Predictions of a model fitted to DFT for known or invented materials (not simulated directly):

Calculations on a film of P6422 TaSi2(0001) on Fm-3m La(100) with ML-r2SCAN+rVV10 (remark: this method failed a lab check) yield a work of separation of 2.72 J/m².
With ML-r2SCAN+rVV10, we obtain for a film of P21/c La2SiO5(100) on Fm-3m ZrO2(110) (remark: this method failed a lab check) a work of separation of 1.66 J/m².
With ML-r2SCAN+rVV10, we obtain for a film of I-42d CuGaSe2(110) on Pna21 MgSiN2(010) (remark: this method failed a lab check) a work of separation of 0.99 J/m².
With ML-r2SCAN+rVV10, we obtain for a film of Pbca HfO2(010) on Pnnm FeP2(010) (remark: this method failed a lab check) a work of separation of 1.61 J/m².
With ML-r2SCAN+rVV10, we obtain for a film of Pnnm Bi2O2S(021) on Fm-3m Rb2Te(111), lattice match 2 (remark: this method failed a lab check) a work of separation of 0.43 J/m².
Calculations on Cmc21 Si2N2O(110) on Pca21 Bi2MoO6(120), fit 2 with ML-r2SCAN+rVV10 (remark: this method failed a lab check) yield a work of separation of 1.78 J/m².
With ML-r2SCAN+rVV10, we obtain for a film of P63/mmc RhTe(10-11) on R3m Sb2TeSe2(0001) (remark: this method failed a lab check) a work of separation of 0.57 J/m².
With ML-r2SCAN+rVV10, we obtain for a film of P3221 SiO2(01-11) on P63/m Ba4Ta2O9(10-10) (remark: this method failed a lab check) a work of separation of 1.34 J/m².
Calculations on a film of I4/mmm MoSi2(110) on Cmc21 Si2N2O(110) with ML-r2SCAN+rVV10 (remark: this method failed a lab check) yield a work of separation of 1.87 J/m².
With ML-r2SCAN+rVV10, we obtain for a film of Cmc21 Ca3Ti2O7(100) on F-43m BN(100) (remark: this method failed a lab check) a work of separation of 2.46 J/m².
With ML-r2SCAN+rVV10, we obtain for a film of Pnma TiSi(001) on I-42d CuBSe2(101) (remark: this method failed a lab check) a work of separation of 1.66 J/m².
Calculations on a film of P-3m1 MgI2(0001) on Pnnm PtO2(010) with ML-r2SCAN+rVV10 (remark: this method failed a lab check) yield a work of separation of 0.33 J/m².
With ML-r2SCAN+rVV10, we obtain for a film of F-43m AlAs(110) on P-4m2 HgCdTe2(112) [zincblende (110)], lattice match 2 (remark: this method failed a lab check) a work of separation of 0.53 J/m².
Calculations on a film of Fm-3m NaCl(100) on P-421m AgYTe2(001) with ML-r2SCAN+rVV10 (remark: this method failed a lab check) yield a work of separation of 0.32 J/m².
Calculations on P63/mmc Cr2AlC(0001) on Cm InGa3N4(010) [wurtzite (11-20)] with ML-r2SCAN+rVV10 (remark: this method failed a lab check) yield a work of separation of 3.33 J/m².
With ML-r2SCAN+rVV10, we obtain for Pm-3m SrHg(110) on P-3m1 ZrTe2(0001) (remark: this method failed a lab check) a work of separation of 1.06 J/m².